Machine-learning estimates, not calculations

Crystal, Space group, Case, Functional, Result
cubic ZnS, -, nearest-neighbour pair of Sr substituting for Zn and a single S interstitial, estimated HSE06, binding energy associated with Sr_Zn(0) + S_i(-2) → Sr_Zn–S_i(-2) 0.49 eV
beta-Ga2O3, C2/m, substitutional As on the Ga sublattice next to Si on the Ga site, ML-HSE06, binding energy (positive if they attract) (As_Ga(+2) + Si_Ga(+1) → As_Ga–Si_Ga(+3)) -0.57 eV
rutile germanium dioxide, No. 136, vanadium in an interstitial position complexed with a Ge vacancy, ML-predicted HSE06, "binding energy Eb (V_Ge⁻ + vanadiumᵢ³⁺ → (V_Ge–vanadiumᵢ)²⁺, energy released on pairing) 4.66 eV"
2H-WS2, P63/mmc, Cl_S-Cr_i complex, ML-estimated HSE06, charge-conserving binding energy for Cl_S(0) + Cr_i(0) → Cl_S–Cr_i(0) 0.48 eV
wurtzite GaN, P63mc, Cu-on-Ga substitution with a single Na atom replacing Ga as its nearest neighbour, ML-HSE06, binding energy (attraction positive) for Cu_Ga(0) + Na_Ga(0) → Cu_Ga–Na_Ga(0) 0.93 eV
rutile SnO2, P42/mnm, S on O's site next to W on Sn's site, ML-HSE06, "energy lowering upon pairing, S_O(0) + W_Sn(0) → S_O–W_Sn(0) 0.37 eV"
cubic Y₂O₃, #206, vanadium interstitial next to zirconium at the yttrium position, ML-predicted HSE06, binding energy Eb (isolated defects minus complex) for (Zr_Y-vanadiumᵢ)⁺¹ formed from Zr_Y⁺¹ + vanadiumᵢ⁰ 0.34 eV
diamond cubic Si, Fd-3m, interstitial Cl next to interstitial H, ML-HSE06, binding energy (positive if they attract) (Fermi level at the valence band's top) 0.13 eV
alpha-Al2O3, -, 1NN complex of Be substituting for Al with a vacant O site, ML-predicted HSE06, "binding energy, neutral complex from neutral partners 3.97 eV"
CuAu-I ordered InGaAs2, P-4m2, "1NN complex of substitutional Ag on the Ga site with the La_Ga substitutional defect, an ordered alloy", ML-estimated HSE06, binding energy (positive if they attract) (Ag_Ga(-1) + La_Ga(0) → Ag_Ga–La_Ga(-1)) 0.04 eV
"crystalline InGaZnO4, with Ga and Zn ordered in rows", -, single Li atom replacing Zn adjacent to Sc substituting for In, ML-predicted HSE06, binding energy (positive if they attract) (Li_Zn(+1) + Sc_In(0) → Li_Zn–Sc_In(+1)) 0.08 eV
zinc-blende GaAs, -, interstitial copper beside hafnium at a gallium site, surrogate HSE06, binding energy of the complex formed via Hf_Ga(+1) + Cu_i(-1) → Hf_Ga–Cu_i(0) 0.7 eV
monoclinic HfO2, P21/c, interstitial Li next to interstitial O, estimated HSE06, defect-pair binding energy for Li_i(+1) + O_i(-2) → Li_i–O_i(-1) 0.98 eV
rutile TiO2, P42/mnm, La_Ti-Mg_Ti pair, ML-HSE06, E_B (neutral) 0.64 eV
wurtzite ZnO, P63mc, complex of an extra Zn atom between lattice sites and Zn at an interstitial site at nearest-neighbour separation, ML-estimated HSE06, binding energy when E_F lies at the valence band's top -1.61 eV
c-In2O3, -, nearest-neighbor pair of a Fe atom at an interstitial site and a missing O atom, ML-predicted HSE06, binding energy of the neutral pair 0.68 eV
HfZrO4, Pc, "nearest-neighbor pair of an O interstitial and Mn replacing a Zr atom, an ordered alloy", ML-HSE06, binding energy in the neutral charge state 0.46 eV
cuprite Cu2O, -, In-on-Cu substitution next to O at a site normally held by Cu, ML-predicted HSE06, binding energy (positive if they attract) (In_Cu(+1) + O_Cu(-1) → In_Cu–O_Cu(0)) 1.12 eV
4H-SiC, P63mc, "Te on C's site next to vanadium (V, which isn't a vacancy) on Si's site", estimated HSE06, binding energy Eb for Te(C) (q = +1) + vanadium(Si) (q = -1) → (Te(C)–vanadium(Si)) (q = 0) (energy cost of separating the pair) 1.76 eV
zinc-blende GaSb, -, Li at a site normally held by Ga in the first coordination shell of one H atom in an interstitial position, ML-estimated HSE06, binding energy for all-neutral constituents 1.64 eV
wurtzite AlN, -, complex of scandium replacing an aluminum atom and a carbon interstitial, surrogate HSE06, fixed-charge binding energy for Sc_Al(0) + C_i(+4) → Sc_Al–C_i(+4) 0.17 eV
Si2N2O, Cmc21, nearest-neighbor pair of Cl at a N site and As replacing a Si atom, estimated HSE06, neutral-state association energy 2.54 eV
"SiGe, ordered as zinc blende (the real alloy is random)", -, Co_Ge substitution beside an As atom occupying a Si site, ML-predicted HSE06, Fermi-level-dependent binding energy at mid-gap 0.67 eV
BN, F-43m, nearest-neighbor pair of W in place of one B atom and Na at a B site, ML-HSE06, association energy for Na_B(-2) + W_B(+2) → Na_B–W_B(0) 2.99 eV
β-Si3N4, -, Ti_Si-Na_i complex, estimated HSE06, binding energy of the pair in charge state -1 1.6 eV
A-type La2O3, -, N_O substitution beside Mg substituting for La, estimated HSE06, energy released by the reaction Mg_La(+1) + N_O(+5) → Mg_La–N_O(+6) 2.3 eV
tetragonal SrTiO3, I4/mcm, Sn on Sr's site next to Ta on Sr's site, surrogate HSE06, binding energy of the complex formed via Sn_Sr(0) + Ta_Sr(+1) → Sn_Sr–Ta_Sr(+1) 0.14 eV
MgO, Fm-3m, substitutional S on the O site next to Ba occupying one Mg site, surrogate HSE06, neutral complex dissociation energy 0.21 eV
rhombohedral LaAlO3, -, titanium substituting for lanthanum beside a Sr_La substitution, ML-HSE06, equilibrium binding energy at the conduction band's bottom -0.06 eV
germanium, -, 1NN complex of a single B atom replacing Ge with Mg substituting for Ge, estimated HSE06, binding energy with the Fermi level at the valence band's top -0.39 eV
bixbyite Sc2O3, -, Ca_Sc-V_O pair, ML-predicted HSE06, "binding energy, neutral complex from neutral partners 4.04 eV"
"zircon, ZrSiO4", -, Sb on Zr's site next to Y on Si's site, ML-estimated HSE06, binding energy of the +2 complex 0.19 eV